C6H12N2S4 (space group C2/m), (131) surface by ML-r²SCAN → surface energy per unit area 0.06 J/m²